Estimates, from a fitted model

Columns: ML-estimated energy of formation [eV atom⁻¹]; ML-estimated bulk modulus B [GPa]
LiKO -1.64, 40.6
arsenic monoxide -1.04, 15.5
HfCN<sub>2</sub> -0.97, 140
InFe 0.02, 84
YbCs<sub>2</sub>LiF<sub>6</sub> -3.59, 38.9
Mo<sub>0.28</sub>Pd<sub>1.72</sub> -0.08, 208
Sc<sub>0.9</sub>Ta<sub>0.1</sub>N -2.10, 229
Bi<sub>4</sub>K<sub>2</sub>O<sub>7</sub> (C2/c) -1.41, 28.9